Properties predicted by machine learning for real and hypothetical materials (not calculations):

When ZrTi2O6 (space group P-31m) is calculated with ML-r2SCAN meta-GGA, the estimated bandgap is 3.05 eV.